Neural-network predictions for materials that may not exist

| crystal | symmetry | method | remark | minimal lattice thermal conductivity (k$_{min}$) [W/m·K] |
|---|---|---|---|---|
| MgZr$_{2}$GaRu$_{2}$Pt$_{2}$ | #156 | ML-DFT (r2SCAN) | probably metallic, and in good metals electrons carry most of the heat | 0.8 |
| Zn$_{2}$BiO | #166 | ML-DFT (r2SCAN) | probably metallic, and in good metals electrons carry most of the heat | 0.56 |